# Neural-network predictions for possibly hypothetical materials

Ba3SnTe2S3(10-3) surface [P21, monoclinic] by ML-r2SCAN+rVV10 → ionization potential (IP) 4.61 eV
Ra2Zn3Ga12Sb12Te5(111) surface [Pn-3, cubic] by ML-r2SCAN+rVV10 → ionization potential (IP) 4.54 eV
Mg6Zn2TeSe4S3 [P-3m1], (01-12) surface by ML-r2SCAN+rVV10 → ionization potential (IP) 4.71 eV
NaBeGaSe3(130) surface [Cmcm, orthorhombic] by ML-DFT-r2SCAN → ionization potential (IP) 5.57 eV
Pt5Hf4GeS20(001) surface [C2/m, monoclinic] by ML-r2SCAN+rVV10 → ionization potential (IP) 6.30 eV
KCrP2S6(010) surface [Fdd2, orthorhombic] by ML-DFT-r2SCAN → ionization potential (IP) 5.58 eV
MgBa3Te4(102) surface [I-42m, tetragonal] by ML-r2SCAN+rVV10 → ionization potential (IP) 4.56 eV
K2Pt3S4(010) surface [Fmmm, orthorhombic] by ML-r2SCAN+rVV10 → ionization potential (IP) 3.79 eV
BaCd2P2(10-11) surface [P-3m1, trigonal] by ML-r2SCAN+rVV10 → ionization potential (IP) 3.78 eV
magnesium tellurite(0001) surface [R-3, rhombohedral] by ML-DFT-r2SCAN → ionization potential (IP) 5.56 eV
Ga4SnO8(20-1) surface [C2/m, monoclinic] by ML-DFT-r2SCAN → ionization potential (IP) 8.18 eV
Cd2SnBr6(10-14) surface [R-3m, rhombohedral] by ML-r2SCAN+rVV10 → ionization potential (IP) 6.36 eV